ML estimates for possibly hypothetical materials:

Nb2Ga3Ag2Au (Pmmm), neutral Nb vacancy, Nb-rich by ML-r2SCAN meta-GGA -> E_f 1.52 eV
AlSb2W2 (Pmmn, no. 59), neutral aluminum vacancy defect (Vac_{Al}), aluminum-rich environment by ML-r2SCAN meta-GGA -> E_f 1.86 eV
As2Co2MgO8 (R-3, no. 148), neutral magnesium vacancy defect (Vac_{Mg}), magnesium-rich environment by ML-r2SCAN+U -> E_f 8.29 eV
O5TiY2 (C2/c, no. 15), neutral yttrium vacancy defect (Vac_{Y}), yttrium-rich environment by ML-r2SCAN meta-GGA -> E_f 13.18 eV
CeZn2 (Imma, no. 74), neutral cerium vacancy defect (Vac_{Ce}), cerium-rich environment by ML-r2SCAN meta-GGA -> E_f 2.63 eV
AgAl2Pr (R-3m, no. 166), neutral aluminum vacancy defect (Vac_{Al}), aluminum-rich environment by ML-r2SCAN meta-GGA -> E_f 1.76 eV
GaHfO5Sc (Cc, no. 9), neutral oxygen vacancy defect (Vac_{O}), oxygen-rich environment by ML-r2SCAN meta-GGA -> E_f 4.92 eV
Ba2Se4Ti (C2, no. 5), neutral selenium vacancy defect (Vac_{Se}), selenium-rich environment by ML-r2SCAN+rVV10 -> E_f 3.59 eV
ZrNi4In (F-43m), neutral In vacancy, In-rich by ML-r2SCAN meta-GGA -> E_f 1.56 eV
iron diselenide (FeSe2) (Pnnm, no. 58), neutral selenium vacancy defect (Vac_{Se}), selenium-rich environment by ML-r2SCAN meta-GGA -> E_f 2.95 eV
SnSc2Se4 (Pnma), neutral Se vacancy, Se-rich by ML-r2SCAN+rVV10 -> E_f 3.16 eV
Ag3NbSe4 (P-43m, no. 215), neutral silver vacancy defect (Vac_{Ag}), silver-rich environment by ML-r2SCAN meta-GGA -> E_f 0.85 eV
Ba2O8P2Pd (C2/m, no. 12), neutral oxygen vacancy defect (Vac_{O}), oxygen-rich environment by ML-r2SCAN meta-GGA -> E_f 4.02 eV
chalcopyrite zinc germanium nitride, neutral zinc vacancy defect (Vac_{Zn}), zinc-rich environment by ML-r2SCAN meta-GGA -> E_f 5.42 eV
Al7Ge33 (P-3, no. 147), neutral germanium vacancy defect (Vac_{Ge}), germanium-rich environment by ML-r2SCAN meta-GGA -> E_f 1.49 eV
ErGaIn2Ir4Tb4 (P1, no. 1), neutral terbium vacancy defect (Vac_{Tb}), terbium-rich environment by ML-r2SCAN meta-GGA -> E_f 3.50 eV